Estimates, from a fitted model

Columns: ML-estimated band-gap energy [electronvolts]; ML-estimated Debye temperature [K]; ML-estimated enthalpy of formation [eV atom⁻¹]
Ca₀.₆₄Eu₀.₃₆ZrO₃ (calcium europium zirconium oxide): 2.7 534 -3.67
holmium(III) telluride: 1.0 193 -1.56
Rb2SnBr5.53I0.47: 2.3 124 -1.39
Tl0.1Ag0.9Ga5S8 [Fd-3m]: 2.6 281 -0.84
Sr2Ni0.94Mg0.06TeO6: 3.9 392 -2.28
Sr₁.₉₄Ca₀.₀₆MgAs₂ (strontium calcium magnesium arsenide): 1.6 269 -1.19
monoclinic NdSr₂PO₆ [P2₁/c, no. 14]: 5.7 448 -3.37
tetragonal ScBa₂O₃Br [P4/nmm, no. 129]: 4.9 295 -3.33
In₀.₉₅Ga₀.₀₅Al₂As₃ (indium gallium aluminum arsenide): 1.9 325 -0.49
Cs2LiMoBr6: 2.8 136 -1.59
Ba0.83Y0.17SiO3 [P4mm]: 6.5 422 -3.43
Ti₀.₉V₀.₁O₂ (titanium vanadium oxide): 2.8 683 -3.20
PRhC: 1.1 532 -0.14
Bi₄.₅La₀.₅Nb₃O₁₅ (bismuth lanthanum niobium oxide): 3.2 323 -2.16
Rb₂LiScI₆ (rubidium lithium scandium iodide): 3.0 128 -1.56
Gd5Te2Br3O10: 3.8 262 -2.81